Surrogate-model predictions

- InGaZnO4 (space group P2/m), cobalt migration by the interstitial mechanism, ordered crystalline, charge 0: estimated HSE06 migration barrier 0.42 eV
- Y3Al5O12, mobile interstitial La [+3], garnet: ML-predicted r2SCAN energy barrier for diffusion (excluding formation) 1.6 eV
- YF3 (space group Pnma), N migration by the interstitial mechanism, orthorhombic, charge +3: ML-predicted r2SCAN migration energy 1 eV
- hafnon, HfSiO4, +2 state of interstitial Ge atoms: ML-r2SCAN hopping barrier for long-range diffusion 0.74 eV
- wurtzite ZnO, interstitial Co in the +1 charge state: surrogate HSE06 hopping barrier for long-range diffusion 0.77 eV
- GaSb (space group F-43m), Li_Ga bound to a nearest-neighbour Ga vacancy in the -3 charge state, zinc-blende: estimated HSE06 energy barrier for diffusion (excluding formation) 1.7 eV
- SiC (space group F-43m), substitutional Mo on the Si sublattice diffusing with a Si vacancy, q = -1, 3C: estimated HSE06 migration barrier 4.33 eV
- zinc-blende CdTe, Sn_int [+4]: surrogate r2SCAN migration enthalpy 1.32 eV